Estimates, from a fitted model

# ML-estimated electron work function [eV]
Mg0.9O0.1 = 3.7
VCrNb = 4.3
Ca3WS5 = 3.8
Ga6Ba = 3.7
Nb0.95Ir0.05 = 4.3
cubic Cs3SeH (Pm-3m) = 2.4
AlSeBr = 5.3
hexagonal FeSeCl (P63mc) = 5.0
MgTe0.96O0.04 = 4.9
Nb3Si0.99Ge0.01Se6 = 4.7
CoY3Te2Se6 = 4.9
ErSn0.6Ge1.4 = 4.2
CuTiS2 = 5.1
AlSnTe = 4.8
Sb2Se2.9S0.1 = 5.1
TiGe1.8Al0.2 = 4.5
CsMo2As2 = 1.6
Ti0.8Zr0.2B2 = 4.5
Si7B3 (P63mc) = 4.7
Cu2Tl2SiSe5 = 5.2
Li2Ce3CdAg3Sn4 = 3.6
monoclinic SnCs2S4 (C2/m) = 4.2
NiSi5 = 4.8
LiSr2AlC4N8 = 4.5
ZrRh2 = 4.2
PbBi1.18Sb0.82Te4 = 5.1
La0.19Sr0.81B6 = 2.7
GaSi = 4.5
Tl2Se3 = 4.7
CeH0.184I0.736Br2 = 3.8
Li0.3Ho0.7 = 3.0
Ti0.75Pt0.25C0.96 = 4.4